Neural-network predictions (not first-principles results).

When the Al(OH)₃ (213̄1) surface in P6₃/m (from the bulk band edges) is calculated with ML-hybrid DFT (HSE06), the ionization potential is 7.87 eV.

When the ScVCo₄O₆ (1 1 1) surface in Fd3̄m (from the bulk band edges) is calculated with ML-hybrid DFT (HSE06), the ionization potential is 4.51 eV.

When the BaRu₂O₆ (0 3 1) surface in Pbam (from the bulk band edges) is calculated with ML-r2SCAN+U, the ionization potential is 5.59 eV.

We ran ML-hybrid DFT (HSE06) on the Mn₂Ti₃W(PO₄)₆ (011̄5) surface in R3 (from the bulk band edges) and found that its ionization potential is 5.67 eV.

We ran ML-hybrid DFT (HSE06) on the (001) surface of Ca4Sb2O in I4/mmm (from the bulk band edges) and found that its ionization potential is 4.13 eV.

When the (100) surface of Zn2GaAsN4 in I-42m (from the bulk band edges) is calculated with ML-hybrid DFT (HSE06), the ionization potential is 6.96 eV.

We ran ML-hybrid DFT (HSE06) on the Y₂OS₂ (1 0 1) surface in P4/nmm (from the bulk band edges) and found that its ionization potential is 5.99 eV.

We ran ML-hybrid DFT (HSE06) on the SbGe₂O₆ (0 0 1) surface in C2/m (from the bulk band edges) and found that its ionization potential is 5.91 eV.

We ran ML-r2SCAN+U on the Ca₂MoO₄ (0 0 1) surface in Pbca (from the bulk band edges) and found that its ionization potential is 2.75 eV.

When the (211) surface of YBe3N3 in Pm-3n (from the bulk band edges) is calculated with ML-hybrid DFT (HSE06), the ionization potential is 4.66 eV.

We ran ML-DFT (r2SCAN) on the HTaS₃ (0 0 1) surface in Pmmn (from the bulk band edges) and found that its ionization potential is 5.96 eV.

When the (110) surface of Ag4SiTe4 in P42/n (from the bulk band edges) is calculated with ML-DFT (r2SCAN), the ionization potential is 4.94 eV.

When the Ti₆Nb₁₇MoO₃₆ (1 1̄ 0) surface in P1 (from the bulk band edges) is calculated with ML-DFT (r2SCAN), the ionization potential is 3.99 eV.

We ran ML-hybrid DFT (HSE06) on the LiLaH₄·H₂O (1 0 0) surface in P2₁/c (from the bulk band edges) and found that its ionization potential is 6.34 eV.

We ran ML-hybrid DFT (HSE06) on the (10-17) surface of KSbSe2 in R-3m (from the bulk band edges) and found that its ionization potential is 4.21 eV.

When the C₆H₈N₄O₂ (3 0 1̄) surface in P2₁/c (from the bulk band edges) is calculated with ML-hybrid DFT (HSE06), the ionization potential is 6.55 eV.

We ran ML-r2SCAN+rVV10 on the Al₂TeSe₄ (1 0 1) surface in I4/m (from the bulk band edges) and found that its ionization potential is 5.90 eV.

When the (111) surface of SrTa2CuO7 in C2 (from the bulk band edges) is calculated with ML-hybrid DFT (HSE06), the ionization potential is 7.37 eV.

We ran ML-r2SCAN+rVV10 on the SrAg₂Te₂ (1 0 0) surface in Pnma (from the bulk band edges) and found that its ionization potential is 4.11 eV.

When the BaGa₄Te₇ (1 0 0) surface in Pmn2₁ (from the bulk band edges) is calculated with ML-DFT (r2SCAN), the ionization potential is 4.86 eV.

When the Zr₃H₄KN₃OS₃ (1 0 1) surface in P1̄ (from the bulk band edges) is calculated with ML-r2SCAN+rVV10, the ionization potential is 5.14 eV.

When the DyHo₂Bi₃O₁₂ (1 2̄ 1) surface in P1 (from the bulk band edges) is calculated with ML-hybrid DFT (HSE06) (remark: 4f levels left out), the ionization potential is 7.66 eV.

We ran ML-hybrid DFT (HSE06) on the Ca₂Ge₃O₈ (1 1 0) surface in P4₃32 (from the bulk band edges) and found that its ionization potential is 8.00 eV.

We ran ML-hybrid DFT (HSE06) on the (10-11) surface of KBiS2 in R-3m (from the bulk band edges) and found that its ionization potential is 4.69 eV.